* As$_2$Ir$_2$RuPt$_3$ (space group R-3m): ML-r²SCAN predicted E$_{gap}$ 0.00 eV